Estimates, from a fitted model

For each compound: ML-estimated hardness [HV]; ML-estimated volume per atom [Å³]; ML-estimated linear coefficient of thermal expansion [10⁻⁶/K]; ML-estimated heat of formation [eV/atom]; ML-estimated Debye temperature θ_D [K]
Cu₀.₀₄₆Au₀.₀₀₄As₁.₉Te₂.₉ is 145, 28.4, 18.0, -0.05, 178
Co₃CsCl₇ is 141, 24.7, 25.6, -1.3, 183
TaNbVMo₀.₉₅Re₀.₀₅W is 548, 16.23, 6.6, -0.11, 306
Tm2Ni2Pd4P is 551, 15.45, 12.7, -0.9, 275
Sc2Ir2S4B is 530, 16.90, 8.4, -1.3, 290
YH₆Pt₃ is 338, 9.79, 14.9, -0.32, 257
VTiCaNbZrC₅ is 2108, 12.00, 8.6, -0.67, 653
ZnMg is 249, 17.87, 24.0, -0.12, 347